Rough figures, taken from calculations and perturbed at random

[approximate HSE] monoclinic HfO₂ (space group P2₁/c), (F_O–Si_Hf) defect complex (remark: some electrons of Si_Hf(-2) may be the host's own): binding energy (F_O• + Si_Hf′′ -> (F_O–Si_Hf)′, energy cost of separating the pair) = 0.43 eV
[approximate HSE] α-Al₂O₃, (F_O–Oᵢ) defect complex (remark: F_O–O_i(0) has rearranged away from the named sites): binding energy (neutral pair from neutral constituents, energy cost of separating the pair) = 5.49 eV